Surrogate-model predictions

Task: estimate the ML-estimated HSE06 result for Mg hopping via vacancies in SiC (space group F-43m) (3C, on Si's site, paired with a vacancy of Si, charge -2).
Answer: migration energy 4.16 eV

Q: What does ML-estimated r2SCAN give for Ga interstitial, q = -1 in ZrO2 (monoclinic)?
A: The diffusion barrier is 2.15 eV.